Compound & Symmetry & Method & Surface energy [J/m²] \\
\hline
CaLaZnPO$_{4}$F$_{4}$ (102) & I$\bar{4}$, No. 82 & ML-r²SCAN & 0.69 \\
OsW$_{2}$N (11$\bar{2}$0) & P$\bar{6}$m2, No. 187 & ML-r²SCAN & 3.45 \\